Q: What does an ML model of the study of adsorption in HSE06 (starting from r²SCAN's structures) give for the (010) YPb₂Ga surface (Cmcm)?
A: The adsorption energy of O by HSE06 is 0.04 eV.

Q: What does ML-RPBE give for a (010) slab of Zn₂V₂O₇ (zinc pyrovanadate) (P2₁/c)?
A: The adsorption energy of H by RPBE is -0.26 eV.

Q: What does ML-RPBE give for the (111) surface of Co2Al3Si (Fd-3m)?
A: The adsorption energy of O by RPBE is -1.46 eV.

Task: estimate the ML model of the study of adsorption in HSE06+D4 (starting from r²SCAN's structures) result for the (120) M′-type samarium tantalate surface.
Answer: adsorption energy of H by HSE06+D4 1.24 eV

Q: What does ML-DFT-r2SCAN give for the (001) Y₂ErZn₅GaCo₂ surface (Immm)?
A: The adsorption energy of F by r2SCAN is -2.80 eV.

Q: What does an ML model of the study of adsorption in HSE06+D4 (starting from r²SCAN's structures) give for the (001) LiCuO₂ surface (Pmmn)?
A: The adsorption energy of OH by HSE06+D4 is 2.31 eV.

Q: What does an ML model of the study of adsorption in HSE06 (starting from r²SCAN+rVV10's structures) give for the (21̄1̄2) Ni₂Pt₇ surface (P3̄1m)?
A: The adsorption energy of O by HSE06 is 1.13 eV.

Task: estimate the ML-DFT-r2SCAN result for the (100) surface of SrSc7Bi6Se2 (I4mm).
Answer: adsorption energy of O by r2SCAN -1.74 eV

Task: estimate the ML model of the study of adsorption in HSE06 (starting from r²SCAN's structures) result for the (312̄) Sr₆RhN surface (C2/m).
Answer: adsorption energy of H by HSE06 -0.85 eV

Task: estimate the ML-RPBE result for the (101) YZr₅V₅C₇ surface (P4mm).
Answer: adsorption energy of H by RPBE -0.99 eV

Q: What does ML-RPBE give for the (100) BaCu₃Al₂ surface (Pnma)?
A: The adsorption energy of N by RPBE is -0.59 eV.

Task: estimate the ML-RPBE result for the (022̄1) LiScS₂ surface (R3m).
Answer: adsorption energy of N by RPBE 1.77 eV